Estimates for ideal, clean interfaces

| Crystal | Method | Remark | Result |
|---|---|---|---|
| Fd-3m Ti2C(111) on Pnma MoGe2(001) | surrogate r²SCAN+rVV10 | - | work of separation per unit area 4.25 J/m2 |
| F-43m TiCoSb(110) on R-3m RbLuS2(10-14) | surrogate r²SCAN+rVV10 | - | work of separation per unit area 0.81 J/m2 |
| Pnma TiSi(001) on Cmc21 K2S3(100) | surrogate r²SCAN+rVV10 | this method failed a lab check: work of separation | work of separation per unit area 1.35 J/m2 |
| rhombohedral LiCoO2(10-14)/rock-salt LiF(100) interface | surrogate r²SCAN+rVV10 | - | work of separation per unit area 1.54 J/m2 |
| Tl(0001) bonded to NaTaO3(001) (orthorhombic perovskite structure) | surrogate r²SCAN+rVV10 | this method failed a lab check: a work of adhesion's change between two substrates | interface separation energy 0.44 J/m2 |
| CoAl(110) on PtCoO2(11−20) (delafossite structure) | surrogate r²SCAN+rVV10 | this method has passed no lab check, and failed one on pairs that react | interface separation energy 3.06 J/m2 |
| orthorhombic IrGe(011)/cubic ScSe(100) interface | surrogate r²SCAN+rVV10 | - | work of separation per unit area 1.99 J/m2 |
| orthorhombic LaYO3(100)/cubic ScNiSb(110) interface | surrogate r²SCAN+rVV10 | - | work of separation per unit area 1.94 J/m2 |
| Fm-3m Ni(111) on Fm-3m SnF3(100) | surrogate r²SCAN+rVV10 | this method failed a lab check: work of separation | work of separation per unit area 0.5 J/m2 |
| B2 ErMg(110)/wolframite InNbO4(110) interface | surrogate r²SCAN+rVV10 | this method failed a lab check: work of separation | work of separation per unit area 3.24 J/m2 |
| Pnma IrSi(101) on Fm-3m Xe(100) | surrogate r²SCAN+rVV10 | this method failed a lab check: work of separation | work of separation per unit area 0.24 J/m2 |
| cubic NiAl(110)/β-BaCu4S3(010) interface | surrogate r²SCAN+rVV10 | this method failed a lab check: work of separation | work of separation per unit area 0.64 J/m2 |
| tetragonal Ba2Nb5O9(001)/orthorhombic BaPd(111) interface | surrogate r²SCAN+rVV10 | - | work of separation per unit area 1.71 J/m2 |
| Sb(0001) bonded to Ti2N(101) (anti-rutile structure) | surrogate r²SCAN+rVV10 | this method has passed no lab check, and failed one on pairs that react | interface separation energy 1.97 J/m2 |
| Im-3m Nb(100) on C2/m CoGe(100) | surrogate r²SCAN+rVV10 | - | work of separation per unit area 3.9 J/m2 |
| tetragonal CrO2(100)/tetragonal MnF2(110) interface | surrogate r²SCAN+rVV10 | this method failed a lab check: work of separation | work of separation per unit area 1.05 J/m2 |